Estimates from a network trained on simulations for real and hypothetical materials (not first-principles results)

Compound & Functional & Remark & n-type SBH [eV] \\
\hline
Zn (0001)/WSSe monolayer (S side down) & ML-r2SCAN+rVV10 with HSE06 band edges & this method failed a lab check & 0.37 \\
TiC (100)/WSi$_{2}$N$_{4}$ monolayer & ML-r2SCAN+rVV10 with HSE06 band edges & this method failed a lab check & 1.39 \\
monolayer MoSe2 on Cd(10-10) & ML-r2SCAN+rVV10 with HSE06 band edges & this method failed a lab check & 0.55 \\
In (001)/HfSe$_{2}$ monolayer & ML-r2SCAN+rVV10 with HSE06 band edges & this method failed a lab check & 0.21 \\
monolayer Sb2Te3 on Zr(0001) & ML-r2SCAN+rVV10 with HSE06 band edges & this method failed a lab check & -0.14 \\
monolayer α-In2Se3 (octahedral In down) on Ta2Se & ML-r2SCAN+rVV10 with HSE06 band edges & this method failed a lab check & -0.44 \\
PtTe$_{2}$/PbI$_{2}$ monolayer & ML-r2SCAN+rVV10 with HSE06 band edges & this method failed a lab check & 0.13 \\
Rh (111)/MoSi$_{2}$N$_{4}$ monolayer & ML-r2SCAN+rVV10 with HSE06 band edges & this method failed a lab check & 0.72 \\